Estimates, from a fitted model

Each compound, then its ML-estimated elastic constant c13 [GPa]
Ba3H2O4 is 28.7
strontium orthogermanate (Sr2GeO4) is 57
BaNiC2O6 is 54
AlTlS2 (aluminum thallium sulfide) is 18.5
Cs2DyRe2PO12 is 26.7
TbPd2Ge2 is 108
Li3V5W7O35 is 45.9
Zr5Ni3 intermetallic is 95
Te0.08Se0.92 is 19.7
F9Sb2 is 3.37
Ba3MnP5 (barium manganese phosphide) is 29.9